ML estimates for possibly hypothetical materials.

Crystal; Space group; Case; Method; Remark; Result
amorphous boron tantalum aluminum oxynitride (Ta/(B+Ta+Al) = 0.44, Al/(B+Ta+Al) = 0.09, N/(N+O) = 0.05); -; -; ML-r2SCAN+rVV10; a learned potential made the glass; dens. 5.16 g cm⁻³
Na₂ZrSe₂S(111̄); C2/m; -; ML-r²SCAN; -; ionization energy 5.32 eV
strontium magnesium fluoride (SrMg₂F₆); P3̄1m; (101̄1)-oriented surface; ML-r2SCAN+U; -; ionization energy 8.66 eV
sodium antimonate/BaHfₓSn₁₋ₓO₃ (x = 0.75) heterostructure on a (001) SrSnO₃ substrate; -; -; an ML model of a dielectric-dependent hybrid + SOC; this method failed a lab check; Ec(second layer) - Ec(first layer) 3.59 eV
manganese nickel germanide (MnNiGe); P4/nmm; -; ML-r²SCAN; -; incompressibility 126 GPa
copper germanide (Cu₅Ge₂); C2/m; -; ML-r²SCAN; -; G-modulus 36.2 GPa
Na4Ga3Ge3O12I; P-43n; at 300 K; ML-r²SCAN; -; lattice thermal conductivity κl in the absence of isotopic disorder 2.48 W m-1 K-1
bismuth vanadate (110) (C2/c) with a tin dioxide (110) (P4₂/mnm) overlayer; -; -; ML-r2SCAN+rVV10; this method failed a lab check; work of separation W_sep 1.04 J/m²
BaLaCuSe₂S; Cmcm; -; ML-r2SCAN+rVV10; -; mh* 1.36 m₀
NiSb4S7; P21/m; S on Sb's site, in the growth that favours it most; ML-r2SCAN+rVV10 with HSE06 band edges; further charges may be stable; defect formation energy with EF halfway between the VBM and CBM 1.25 eV
amorphous SiO2/HfO2 with an oxide layer of 50% Ca and 50% La; -; -; ML-r²SCAN; "a learned potential made the glass; this method failed a lab check; the HfO2 is largely crystalline"; change in threshold voltage -0.789 V
Ce2TaS6; P-31m; (0001) surface; ML-r2SCAN+D4; -; WF 6.07 eV